Note: every value here is a machine-learned estimate of the named method's result; none was calculated or measured. Some random noise has been added.

Using ML-estimated HSE06, we find that the cluster binding energy (isolated neutral vacancy and dopants minus the neutral cluster) for the P2Be2V complex in Ge is 4.1 eV.
For a system consisting of a layer of Ag(111) on a substrate of TaN(10-11) (ε-TaN structure) with Ti impurities at 7.2e14 cm⁻² sandwiched between them (remark: not checked against measurements), the ML-estimated r2SCAN work of separation (relaxed separated slabs minus the joined interface, per unit area, with the impurity on its preferred side) is 2.0 J/m².
Question: For the H-on-C substitution with one Cd atom in place of a host Si atom as its nearest neighbour in 4H-SiC, what is the neutral complex binding energy in ML-estimated HSE06? Answer: 2.9 eV.
Evaluating the pairwise binding energy for a defect pair in SiGe, ordered as zinc blende (the real alloy is random) with the La-on-Si substitution next to substitutional In on the Ge site (remark: all defects neutral) with ML-estimated HSE06 gives 0.66 eV.
Applied to the Ta interstitial at the interface between PdGe and Si(001) (remark: an idealized interface), ML-estimated r2SCAN gives the interfacial segregation energy (energy at the preferred interface site, taking the semiconductor interior as zero) as -1.9 eV.
Next is B at an interstitial site at the interface that Si(110) forms with SrSi (remark: an idealized interface), where ML-estimated r2SCAN puts the dopant segregation energy at about -4.0 eV.
[ML-estimated r2SCAN] The dopant segregation energy (positive if the dopant prefers the semiconductor interior to every interface site) for the TiB/Si(110) heterointerface hosting one Te atom in place of a host Si atom (remark: an idealized interface) is about -1.8 eV.
With the ML-estimated r2SCAN functional, the relaxed work of adhesion for Sb(0001) on K2NiF4-type Sr2TiO4(001) with B at a coverage of 1.71 ML trapped beneath the film (remark: not checked against measurements) works out to 0.58 J/m2.
Turning to Be occupying one Si site next to one Nb atom in an interstitial position in Si (Fd-3m), the ML-estimated HSE06 neutral-pair binding energy amounts to 2.3 eV.
For an overlayer of Mo(110) on Mo-ended SrMoO3(001) (cubic perovskite structure) with 6.4e14 F atoms per square centimetre at the buried interface (remark: not checked against measurements), ML-estimated r2SCAN gives the relaxed work of adhesion as 0.87 J/m².
Turning to the 1NN complex of an interstitial Co atom with the Li_i defect in cuprite Cu2O (remark: all defects neutral), the ML-estimated HSE06 binding energy amounts to 1.7 eV.
Here the impurity-modified work of separation for Cu(111) in contact with paratellurite-type TeO2(101) across an interface containing 1.0e15 S atoms per square centimetre (remark: not checked against measurements) is given by ML-estimated r2SCAN as 0.1 J/m2.
Checked the ML-estimated HSE06 binding energy (separated minus paired, all defects neutral) for a defect pair in SiGe, ordered as zinc blende (the real alloy is random) with Zn occupying one Ge site next to an interstitial Cu atom and got about 1.58 eV.
